Estimated by a model fitted to DFT

crystal & method & remark & work of separation [J/m²] \\
\hline
Pnma PtSi(100) grown on Fm-3m TiN(100) & ML-estimated r²SCAN+rVV10 & - & 2.07 \\
Fddd TiGe₂(111) grown on Pm-3m TmAu(110) & ML-estimated r²SCAN+rVV10 & - & 2.26 \\
Pm-3m VTc(100) grown on P3₁21 BaZnO₂(10-12) & ML-estimated r²SCAN+rVV10 & this method failed a lab check: work of separation & 2.65 \\
Pnma NiGe(011) grown on Pnma GdScO₃(110) & ML-estimated r²SCAN+rVV10 & this method failed a lab check: work of separation & 1.13 \\
Pm-3m ZrRh3(110) on P21/m V2O5(001) & ML-estimated r²SCAN+rVV10 & this method failed a lab check: work of separation & 2.54 \\
Pbcn Mo2C(010) on P63/mmc Zr(0001) & ML-estimated r²SCAN+rVV10 & - & 4.83 \\
P63/mmc AlTi4N3(0001) on I4/mmm TiAl3(112) & ML-estimated r²SCAN+rVV10 & - & 3.96 \\
Im-3m Mo(110) grown on Fd-3m LaRu₂(110) & ML-estimated r²SCAN+rVV10 & - & 4.51 \\
Pm-3m YbIn(110) grown on Pm-3m HfIr₃(111) & ML-estimated r²SCAN+rVV10 & - & 3.15 \\
C2/m Ta₂Te₃(20-1) grown on I-42d CuInSe₂(110) & ML-estimated r²SCAN+rVV10 & this method failed a lab check: work of separation & 0.24 \\
P4/mmm TiAl(101) grown on P6₃/mmc Pt₂B(0001) & ML-estimated r²SCAN+rVV10 & - & 4.92 \\
P-6m2 WC(10-11) grown on Pm-3m CuAu₃(111) & ML-estimated r²SCAN+rVV10 & - & 3.22 \\
Fm-3m Cu(110) grown on Pnma LaAsTe(101) & ML-estimated r²SCAN+rVV10 & this method failed a lab check: work of separation & 1.21 \\
Pm-3m FeCo(110) grown on Im-3m W(100) & ML-estimated r²SCAN+rVV10 & - & 5.13 \\
Pca2₁ PtGeSe(010) grown on F-43m CuI(100) & ML-estimated r²SCAN+rVV10 & - & 0.56 \\
Pnma CaZrO₃(100) grown on F-43m AlAs(110) & ML-estimated r²SCAN+rVV10 & - & 1.96 \\